These calculated values have been blurred a little, so none is exact

| Crystal | Symmetry | System | Functional | Remark | Binding energy (positive if they attract) (S_O(0) + v_O(+2) → S_O–v_O(+2)) [eV] |
|---|---|---|---|---|---|
| monoclinic HfO2 | P21/c | S on the O site paired with a missing O atom | approximate HSE06 | a level of S_O–v_O may be missing | 1.31 |